Estimates, from a fitted model

Columns: ML-estimated linear thermal expansion coefficient [10⁻⁶/K]; ML-estimated formation enthalpy [eV/atom]
Ba3Y2O5H2, 12.2 -2.77
C2/c BaPdS6Te2, 15.6 -0.58
Cr1.36Ga0.64O3, 7.3 -2.37
Pb0.41Ca0.001C1.589O3, 23.3 -1.31
CsNaGeO3, 19.8 -2.06
K3Bi2Br9, 32.9 -1.29
Ga2MgO6Os, 6.7 -2.00
EuMn, 22.8 -0.04
Na0.99Fe0.22Ni0.78O2, 12.8 -1.53
KNZn, 19.1 -0.19
B2Ir, 6.9 -0.17
SnN, 10.7 0.06
AgBiO8S2, 13.0 -1.34
AlMo6N4Si, 7.6 -0.51
Sc1.97Gd0.03O3, 8.6 -3.97
Pd0.6Pt0.4, 10.4 -0.02